Estimates for ideal, clean interfaces

surrogate r2SCAN+rVV10 gives tetragonal Mo3B2(100) on top of orthorhombic ZrPtGe(100) an ideal work of separation of 4.34 J m-2. surrogate r2SCAN+rVV10 gives P-31c Ti3O(0001) on R-3m B(10-11) (remark: this method failed a lab check: work of separation) an ideal work of separation of 5.59 J m-2. surrogate r2SCAN+rVV10 gives cubic PdGa(100) on top of hexagonal HfB2(11-20) an ideal work of separation of 2.98 J m-2. surrogate r2SCAN+rVV10 predicts that CuPd(110)/LiTaO3(11−20) (remark: this method failed a lab check: a work of adhesion's change between two substrates) has an ideal work of separation of 1 J m-2. surrogate r2SCAN+rVV10 gives cubic V3Sb(111) on top of trigonal InSiTe3(0001) (remark: this method failed a lab check: work of separation) an ideal work of separation of 2.49 J m-2. surrogate r2SCAN+rVV10 predicts that Sr(001) on HfO2(111) (baddeleyite structure) (remark: this method failed a lab check: a work of adhesion's change between two substrates) has an ideal work of separation of 0.87 J m-2. surrogate r2SCAN+rVV10 gives hexagonal Ta2AlC(0001) on top of cubic NdZn(100) an ideal work of separation of 3.59 J m-2. surrogate r2SCAN+rVV10 predicts that Im-3m Cr(110) on R-3m NaHoS2(0001) (remark: this method failed a lab check: work of separation) has an ideal work of separation of 1.16 J m-2. surrogate r2SCAN+rVV10 predicts that monoclinic CuAl(001) on top of cubic BaSnO3(100) (remark: this method failed a lab check: work of separation) has an ideal work of separation of 2.59 J m-2. surrogate r2SCAN+rVV10 gives P4/mcc TaTe4(100) on Fm-3m Ir(110) an ideal work of separation of 1.99 J m-2. surrogate r2SCAN+rVV10 predicts that tetragonal InGaP2(100) [zincblende (110)] on top of orthorhombic AlGaN2(100) [wurtzite (11-20)] has an ideal work of separation of 1.34 J m-2. surrogate r2SCAN+rVV10 predicts that Fd-3m Bi2Ru2O7(110) on Ama2 Sr2SnS4(010) (remark: this method failed a lab check: work of separation) has an ideal work of separation of 0.96 J m-2. surrogate r2SCAN+rVV10 gives cubic Ta(110) on top of cubic Mo3Si(111) an ideal work of separation of 4.65 J m-2. surrogate r2SCAN+rVV10 gives cubic Mo3Si(111) on top of cubic PtIn2(111) an ideal work of separation of 2.73 J m-2. surrogate r2SCAN+rVV10 gives cubic YH2(111) on top of tetragonal Zr2Si(211) an ideal work of separation of 1.86 J m-2. surrogate r2SCAN+rVV10 predicts that rhombohedral B13C2(0001) on top of cubic YH2(111) has an ideal work of separation of 2.49 J m-2.